Estimates for ideal, clean interfaces

ML-predicted r²SCAN+rVV10 predicts that a CuMnAs(001) (P4/nmm)/TaSb2(10-1) (C2/m) junction has a work of separation of 2 J/m².

ML-predicted r²SCAN+rVV10 predicts that a LaPd3(111) (Pm-3m)/Ni2Ge(001) (Pnma) junction has a work of separation of 3 J/m².

ML-predicted r²SCAN+rVV10 predicts that a CoAl(110) (Pm-3m)/RbLuO2(10-14) (R-3m) junction (remark: this method failed a lab check: work of separation) has a work of separation of 0.6 J/m².

ML-predicted r²SCAN+rVV10 predicts that a Nb2B3(010) (Cmcm)/TiB2(10-11) (P6/mmm) junction has a work of separation of 4 J/m².

ML-predicted r²SCAN+rVV10 predicts that a CaSO4(010) (Cmcm)/RuSb2(101) (Pnnm) junction has a work of separation of 0.4 J/m².

ML-predicted r²SCAN+rVV10 gives a Tl(10-11) (P63/mmc)/Ru(0001) (P63/mmc) junction a work of separation of 2.3 J/m².

ML-predicted r²SCAN+rVV10 predicts that P-6m2 TaN(10-10) on I-42d CuBSe2(110) (remark: this method failed a lab check: work of separation) has a work of separation of 0.6 J/m².

ML-predicted r²SCAN+rVV10 predicts that a Pt(110) (Fm-3m)/SrZrO3(101) (Pnma) junction (remark: this method failed a lab check: work of separation) has a work of separation of 2.2 J/m².

ML-predicted r²SCAN+rVV10 predicts that a NdSb(100) (Fm-3m)/Ca2AsI(10-14) (R-3m) junction (remark: this method failed a lab check: work of separation) has a work of separation of 0.9 J/m².

ML-predicted r²SCAN+rVV10 predicts that an Al(100) (Fm-3m)/TiAl(101) (P4/mmm) junction has a work of separation of 3 J/m².

ML-predicted r²SCAN+rVV10 gives a FeS2(100) (Pa-3)/CaO(100) (Fm-3m) junction a work of separation of 0.6 J/m².

ML-predicted r²SCAN+rVV10 gives a TaN(10-10) (P-62m)/Sr3P2O8(01-15) (R-3m) junction (remark: this method failed a lab check: work of separation) a work of separation of 1.6 J/m².

ML-predicted r²SCAN+rVV10 predicts that a Hf3Al3C5(0001) (P63/mmc)/AlGaAs2(001) (P-4m2) [zincblende (100)] junction (remark: this method failed a lab check: work of separation) has a work of separation of 2 J/m².

ML-predicted r²SCAN+rVV10 gives Pm-3m ScAl3(111) on I4/mmm Pt2Si(100) a work of separation of 3.2 J/m².

ML-predicted r²SCAN+rVV10 gives an YbIn(110) (Pm-3m)/CdZnTe2(100) (P-4m2) [zincblende (110)] junction (remark: this method failed a lab check: work of separation) a work of separation of 1.2 J/m².

ML-predicted r²SCAN+rVV10 predicts that Fm-3m Pb(111) on Fddd Ag2SeO4(001) (remark: this method failed a lab check: work of separation) has a work of separation of 0.8 J/m².

ML-predicted r²SCAN+rVV10 gives an Ir3Si4(100) (Pnma)/Ru(10-10) (P63/mmc) junction a work of separation of 4.6 J/m².

ML-predicted r²SCAN+rVV10 gives the Sr-terminated SrMoO3(001)/Rh(111) interface (remark: this method has passed no lab check, and failed one on pairs that react) a work of separation of 1.6 J/m².

ML-predicted r²SCAN+rVV10 predicts that a CdS(110) (F-43m)/SrSnO3(001) (Pnma) junction has a work of separation of 1.3 J/m².

ML-predicted r²SCAN+rVV10 gives F-43m AlSb(110) on R-3m CsICl2(01-12) a work of separation of 0.7 J/m².

ML-predicted r²SCAN+rVV10 gives F-43m GaSb(111)A on P-3m1 MgAl2C2(0001) a work of separation of 0.8 J/m².

ML-predicted r²SCAN+rVV10 gives P63/mmc MnSb(10-10) on P42/mnm IrO2(110) a work of separation of 2 J/m².

ML-predicted r²SCAN+rVV10 gives a RuAl2(001) (Fddd)/LaCuOSe(101) (P4/nmm) junction a work of separation of 1.5 J/m².

ML-predicted r²SCAN+rVV10 predicts that Fd-3m LaRu2(111) on R3m InSe(0001) (remark: this method failed a lab check: work of separation) has a work of separation of 1.4 J/m².

ML-predicted r²SCAN+rVV10 gives Fm-3m Cu(110) on P-3m1 Nd2O2Se(0001) (remark: this method failed a lab check: work of separation) a work of separation of 1.3 J/m².

ML-predicted r²SCAN+rVV10 predicts that an Ir3Si(110) (I4/mcm)/W(110) (Im-3m) junction has a work of separation of 6.7 J/m².

ML-predicted r²SCAN+rVV10 predicts that a Mo3Ge(111) (Pm-3n)/NaInSe2(01-12) (R-3m) junction (remark: this method failed a lab check: work of separation) has a work of separation of 2.1 J/m².

ML-predicted r²SCAN+rVV10 gives I-42d ZnSnP2(110) on I-42d MgSiAs2(110) a work of separation of 1 J/m².

ML-predicted r²SCAN+rVV10 gives a Bi(01-12) (R-3m)/PtSi(101) (Pnma) junction a work of separation of 1.5 J/m².

ML-predicted r²SCAN+rVV10 gives Fd-3m HfW2(111) on P6/mmm LaZn5(0001) a work of separation of 4.5 J/m².

ML-predicted r²SCAN+rVV10 gives the Mo-terminated MoB2(0001)/Zn(0001) interface (remark: this method has passed no lab check, and failed one on pairs that react) a work of separation of 3.3 J/m².

ML-predicted r²SCAN+rVV10 predicts that a Cu(100) (Fm-3m)/Ca3SnO(110) (Pm-3m) junction (remark: this method failed a lab check: work of separation) has a work of separation of 1.4 J/m².